Approximate values from a learned model for possibly hypothetical materials (not simulated directly).

[ML-r2SCAN+U] CuCd3O4 (R-3, No. 148): estimated electronic band gap = 0.38 eV
[ML-r2SCAN+U] Co2NiF9 (C2, No. 5): estimated electronic band gap = 1.14 eV
[ML-r2SCAN] BaCa2Os4Si4 (I4mm, No. 107): estimated electronic band gap = 0.00 eV
[ML-r2SCAN] Ba9Zr3TcN6O9 (P4/nmm): estimated electronic band gap = 0.00 eV
[ML-r2SCAN+rVV10] Cs2H24C22SO10 (I-4, No. 82): estimated electronic band gap = 4.43 eV
[ML-r2SCAN+rVV10] KHCl2 (I4/mcm): estimated electronic band gap = 6.33 eV
[ML-r2SCAN] In3Ga12Sn (P4/mmm, No. 123): estimated electronic band gap = 0.00 eV
[ML-r2SCAN+rVV10] Si8H10Cl4O2 (P21/c, No. 14): estimated electronic band gap = 3.39 eV
[ML-r2SCAN] Sr3LaH9 (Cm): estimated electronic band gap = 2.21 eV
[ML-r2SCAN+rVV10] GdGaTe (P-3m1, No. 164): estimated electronic band gap = 0.00 eV
[ML-r2SCAN] CuZn3Sn2 (C2/m, No. 12): estimated electronic band gap = 0.00 eV
[ML-r2SCAN] Al2MoO5 (P4/mmm, No. 123): estimated electronic band gap = 0.06 eV
[ML-r2SCAN] Pt3ZnGa2 (Pmmn): estimated electronic band gap = 0.00 eV
[ML-r2SCANh] Rb2CuVO4 (P21/m, No. 11): estimated electronic band gap = 3.30 eV
[ML-r2SCAN] ZrNi9 (C2/m, No. 12): estimated electronic band gap = 0.00 eV
[ML-r2SCAN+rVV10] NaAg3TiTe4 (P-43m, No. 215): estimated electronic band gap = 1.30 eV
[ML-r2SCAN] V6CoBi2 (P-62m): estimated electronic band gap = 0.00 eV
[ML-r2SCAN+rVV10] MgAsSeSCl (Pnma, No. 62): estimated electronic band gap = 1.24 eV
[ML-r2SCAN] K7BaGd2B15O30 (R32, No. 155): estimated electronic band gap = 4.76 eV
[ML-r2SCAN] Hf7Mg3Nb3VZn4 (P3, No. 143): estimated electronic band gap = 0.00 eV
[ML-LDA] Zr26C27 (Fm-3m, No. 225): estimated electronic band gap = 0.00 eV
[ML-r2SCAN] Li12ZnAl3 (Pmmm): estimated electronic band gap = 0.00 eV
[ML-r2SCAN] Ba2Ra2B2TeO10 (Cmce, No. 64): estimated electronic band gap = 3.58 eV
[ML-r2SCAN] KZn(BH4)3 (P21/c, No. 14): estimated electronic band gap = 6.40 eV